Estimates for ideal, clean interfaces

Crystal; Theory; Remark; Work of separation [J m⁻²]
P6_3/mmc Ta4AlC3(0001)/Pmc2_1 AlGaN2(100) [wurtzite (11-20)]; estimated r2SCAN+rVV10; this method failed a lab check: work of separation; 3
P-3m1 PtSe2(0001)/P3_121 AlAsO4(0001); estimated r2SCAN+rVV10; this method failed a lab check: work of separation; 0.37
Im-3m Ta(100)/Pmmn CrSBr(001); estimated r2SCAN+rVV10; this method failed a lab check: work of separation; 0.85
P63/mmc Ta3AlC2(0001) on Fm-3m BaO(100); estimated r2SCAN+rVV10; this method failed a lab check: work of separation; 1.19
P6_3/mmc Mg(10-10)/P6_3/mmc Tl(0001); estimated r2SCAN+rVV10; -; 1.11
TiSi2(111) (C54 type)–Cd(0001) interface; estimated r2SCAN+rVV10; this method has passed no lab check, and failed one on pairs that react; 1.02
Pm-3m LiTl(110)/Im-3m Fe(110); estimated r2SCAN+rVV10; -; 2.26
Pm-3m NiAl(110)/Fm-3m Ni(111); estimated r2SCAN+rVV10; -; 4.08
Pbam Y4C5(110)/I4/mcm TlInTe2(110); estimated r2SCAN+rVV10; this method failed a lab check: work of separation; 1.48
P6_3mc CdSe(10-10)/Fm-3m Li2Te(110); estimated r2SCAN+rVV10; -; 0.41
F-43m ZnSe(110) on I4/mcm BaTe2(112); estimated r2SCAN+rVV10; -; 0.5
P42/mmc PtS(101) on Fm-3m Ba2MgWO6(100); estimated r2SCAN+rVV10; -; 0.9
Fd-3m ScNi2(100)/P6_3/mmc Hf(0001); estimated r2SCAN+rVV10; -; 4.03
C2/m Pt3Si(10-1)/Fd-3m LaRu2(100); estimated r2SCAN+rVV10; -; 3.73
Tl(0001) on HfSiO4(100) (zircon structure); estimated r2SCAN+rVV10; this method failed a lab check: a work of adhesion's change between two substrates; 0.49
P6/mmm ThNi2(10-11) on F-43m BP(110); estimated r2SCAN+rVV10; this method failed a lab check: work of separation; 2.75
I4/mmm Na2HgO2(001)/Cmcm La3TaO7(100); estimated r2SCAN+rVV10; -; 0.97
Im-3m Mo(110)/R-3m RbLaSe2(10-14); estimated r2SCAN+rVV10; this method failed a lab check: work of separation; 1.34
P4/nmm CaHBr(001)/P-3m1 SnS2(0001); estimated r2SCAN+rVV10; -; 0.2
Fm-3m Ir(111) on P6422 TaSi2(0001); estimated r2SCAN+rVV10; -; 5.83
R-3m Sr2NI(10-14)/P4_2/mnm Bi2MgO6(101); estimated r2SCAN+rVV10; -; 2.15
P-42_1c Pd4Se(110)/P4/mmm CuAu(101); estimated r2SCAN+rVV10; -; 2.93
C2/c Ta2O5(110)/Fm-3m BaO(100); estimated r2SCAN+rVV10; -; 1.61
P4/nmm TaMoN(001) on P63/mmc La(0001); estimated r2SCAN+rVV10; -; 2.12
Pm-3m FeCo(110) on I41/amd ThSiO4(100); estimated r2SCAN+rVV10; this method failed a lab check: work of separation; 1.31
R-3m Sr2NBr(10-14)/F-43m CuI(110); estimated r2SCAN+rVV10; -; 0.8
Fd-3m ZnAl2O4(110)/Fm-3m GeTe(110); estimated r2SCAN+rVV10; -; 0.97
P6_3/mmc LiO(10-10)/I-42d CuAlS2(101); estimated r2SCAN+rVV10; -; 0.31
P-6m2 TaN(10-11)/P6_322 Ni3N(0001); estimated r2SCAN+rVV10; -; 5.15
P2_1/m TaSe3(10-2)/Fm-3m CaO(100); estimated r2SCAN+rVV10; this method failed a lab check: work of separation; 0.4
P6_3mc AlN(11-20)/Pcca BiGaO3(001); estimated r2SCAN+rVV10; -; 2.63
I4/m Ta4N5(100) on Pnma Ni3B(010); estimated r2SCAN+rVV10; -; 3.47